Machine-learning estimates (not calculations):

With ML-HSE06 + SOC, we obtain for GaAs0.3125Sb0.6875/In0.5Al0.5As0.875P0.125 on AlAs(001) (remark: this method failed a lab check) a valence band offset of GaAs₀.₃₁₂₅Sb₀.₆₈₇₅ with respect to In₀.₅Al₀.₅As₀.₈₇₅P₀.₁₂₅ of 1.04 eV.
Calculations on Ge₀.₉₃₇₅Si₀.₀₆₂₅/Si, pseudomorphic on Ge(110) with ML-HSE06 + SOC (remark: this method failed a lab check) yield a valence band offset of Si₀.₀₆₂₅Ge₀.₉₃₇₅ with respect to Si of 0.53 eV.
Calculations on Si0.625Ge0.34375Sn0.03125/ZnSe on Si0.5Ge0.5(001) with ML-HSE06 + SOC (remark: this method failed a lab check) yield a valence band offset of Si₀.₆₂₅Ge₀.₃₄₃₇₅Sn₀.₀₃₁₂₅ with respect to ZnSe of 0.96 eV.
With ML-HSE06 + SOC, we obtain for Mg₀.₃₇₅Zn₀.₆₂₅S/Mg₀.₈₇₅Cd₀.₁₂₅S, pseudomorphic on GaAs₀.₃₇₅P₀.₆₂₅(001) (remark: this method failed a lab check) a valence band offset of Zn₀.₆₂₅Mg₀.₃₇₅S with respect to Cd₀.₁₂₅Mg₀.₈₇₅S of 0.41 eV.